Output of a DFT surrogate for real and hypothetical materials (not first-principles results).

compound	symmetry	functional	remark	result
RbSi4O8	C2/m	ML-DFT-HSE06	-	estimated band gap 2.21 eV
Ca3InSb	C2/m	ML-DFT-HSE06	-	estimated band gap 0.00 eV
cubic Ag(110)/monoclinic MgGeO3(11-1) contact	-	ML-r2SCAN+rVV10 with HSE06 band edges	this method failed a lab check	n-type barrier height 0.89 eV
Hf/6H-SiC(0001) metal-semiconductor junction	-	ML-r2SCAN with HSE06 band edges	this method failed a lab check	n-type barrier height 0.80 eV